Neural-network predictions for materials that may not exist (not first-principles results).

Calculations on amorphous Ba67Bi21Ta12 oxide with ML-r2SCAN with HSE06's shift (remark: a learned potential made the glass; this method failed a lab check) yield an estimated Tauc optical gap of 3.5 eV.
With ML-HSE06 + SOC, we obtain for the junction between InP and MgSeTe (Te fraction 0.125), strained to InAs (001) (remark: this method failed a lab check) a valence-band offset (InP minus MgSe₀.₈₇₅Te₀.₁₂₅) of 1.0 eV.